Formula, Method, Remark, n-type SBH [eV]
1L GaTe/Ag(111) interface, ML-r²SCAN+rVV10 with HSE06 band edges, this method failed a lab check, 0.42